Predictions of a model fitted to DFT for real and hypothetical materials (not calculations)

1. tetragonal Rh2As [P4/nmm, no. 129]: ML-r2SCAN phonon contribution to the Helmholtz free energy (T = 100 K) 27.8 meV per atom